## AlSbO4 (Pmmn), N on O's site, in the growth that favours it most
ML-r²SCAN with HSE06 band edges results
remark: further charges may be stable
formation energy for EF in the middle of the band gap: 3.47 eV

## hexagonal Mg6FeNb2 (P-62m, hexagonal)
ML-r2SCAN meta-GGA results
formation energy per atom: 0.19 eV/atom

## amorphous Bi0.7Zr0.25Nb0.05O1.675
ML-r²SCAN with HSE06's shift results
remark: a learned potential made the glass; this method failed a lab check
predicted optical band gap Eg from the Tauc plot: 3.31 eV

## tetragonal ordered Mg0.75Zn0.25O (I4/mmm, tetragonal), antisite oxygen on the magnesium sublattice, under the most favorable growth conditions for the defect
ML-r²SCAN with HSE06 band edges results
remark: further charges may be stable
formation energy for EF in the middle of the band gap: 4.13 eV

## Cr4CoPd3Se12 (Im-3)
ML-r²SCAN+rVV10, from the Fermi surface results
⟨ωp⟩: 2.05 eV

## crystalline HfWN2 on amorphous SiO2
ML-r2SCAN meta-GGA results
remark: a learned potential made the glass
work of separation with slabs frozen at the interface geometry: 0.70 J/m2

## amorphous Ge20Se64Te16
ML-r²SCAN+rVV10 results
remark: a learned potential made the glass
elastic modulus: 14.4 GPa

## trigonal Al2Ni10BTe4 (P-31m, trigonal)
ML-r2SCAN meta-GGA results
predicted bandgap energy: 0.00 eV

## LaAl0.5Y0.5O3/SrSn0.5Ti0.5O3 on LaScO3(001)
an ML model of a dielectric-dependent hybrid + SOC results
remark: this method failed a lab check
electron barrier from LaAl0.5Y0.5O3 into SrSn0.5Ti0.5O3: -1.81 eV

## monoclinic AgSbAsO6 (C2/c, monoclinic), oxygen vacancy, under the most favorable growth conditions for the defect
ML-r²SCAN with HSE06 band edges results
remark: further charges may be stable
formation energy for EF in the middle of the band gap: 1.28 eV

## amorphous Y42Sc36Al22 oxide
an ML model of a learned potential results
ρ: 4.27 g/cm^3

## amorphous ZrO2 with a NbSi metal gate, interfacial oxygen 2 nm⁻²
ML-r2SCAN meta-GGA results
remark: a learned potential made the glass; this method failed a lab check
effective work function (EWF): 4.15 eV

## monoclinic MoO2(010)/hexagonal MoS2(0001) interface, fit 2
ML-r²SCAN+rVV10 results
remark: this method failed a lab check
W_sep: 0.23 J/m2

## monoclinic TiGeO4 (P2/m, monoclinic)
ML-r²SCAN+U results
predicted bandgap energy: 1.89 eV

## amorphous S10Se79Sn11
ML-r²SCAN+rVV10 results
remark: a learned potential made the glass
energy of formation from the elements: -0.02 eV/atom

## hexagonal BaSn3O4 (P-62c, hexagonal), gold interstitial defect
an ML model of the study of a defect (r²SCAN, against HSE06's band edges, with one trapped carrier's self-interaction removed) results
remark: further charges may be stable
defect formation energy for a midgap Fermi level, minimized over the allowed atomic chemical potentials: 1.83 eV

## cubic ZrRuPtZn (F-43m, cubic), (110) surface
an ML model of the study of adsorption in HSE06 (starting from r²SCAN's structures) results
HSE06 adsorption energy of CO: -2.39 eV

## amorphous B0.66P0.34OxNy (N/(N+O) = 0.15)
ML-r2SCAN meta-GGA results
remark: a learned potential made the glass
static relative permittivity: 4.33

## Zr5Ge3 contact to diamond(111)
ML-r2SCAN meta-GGA results
energy per unit interface area: 3.18 J/m2

## orthorhombic CoHf2O5 (Cmcm, orthorhombic)
ML-r²SCAN+U+rVV10 results
bulk modulus B0: 171 GPa

## AlxGa1−xAs (x = 0.1875)/Al0.5625Ga0.4375As0.8125Sb0.1875 heterojunction grown on AlAs(001)
ML-HSE06 + SOC results
remark: this method failed a lab check
electron barrier from Al0.1875Ga0.8125As into Al0.5625Ga0.4375As0.8125Sb0.1875: 0.18 eV

## monolayer HfS2 supported on IrTe2
ML-r²SCAN+rVV10 with HSE06 band edges results
remark: this method failed a lab check
n-SBH: 0.31 eV

## monoclinic K4Cr2B2P4Se10S11 (C2, monoclinic), temperature: 300
ML-r2SCAN meta-GGA results
Tr(κL)/3 of the isotopically pure material at room temperature (BTE, r2SCAN functional): 0.311 W/(m·K)

## monolayer MoSi2N4 on IrO2(110)
ML-r²SCAN+rVV10 results
unrelaxed interfacial cleavage energy: 0.51 J/m2

## orthorhombic Hg2GeO4 (Pnma, orthorhombic)
ML-HSE06 hybrid DFT results
low-frequency dielectric constant: 10.4

## cubic TaRhGe (F-43m, cubic)
ML-r2SCAN meta-GGA results
remark: without LO-TO splitting
top zone-centre optical mode: 232 cm⁻¹

## largely disordered Ta3Mo on amorphous ZrO2
ML-r2SCAN meta-GGA results
remark: a learned potential made the glass
work of separation with slabs frozen at the interface geometry: 3.73 J/m2

## monoclinic AuSbS3 (P21/m, monoclinic)
ML-r²SCAN+rVV10 results
CBM effective mass: 0.41 m_e

## cubic Ba3HfMgGe3Pt (I-43m, cubic)
ML-r2SCAN meta-GGA results
bulk modulus B0: 45.8 GPa

## cubic Mg2MoO4 (Fd-3m, cubic)
ML-r²SCAN, quasi-harmonic to first order results
mean linear thermal expansion coefficient at room temperature from r2SCAN: 5.0 10⁻⁶/K

## SrNb4O11 (P6322)
ML-r2SCAN meta-GGA results
average linear thermal expansivity at room temperature: 7.6 10⁻⁶/K

## Te(10-10) on a SnO(001) substrate
ML-r²SCAN+rVV10 with HSE06 band edges results
hole barrier from Te into SnO: -0.06 eV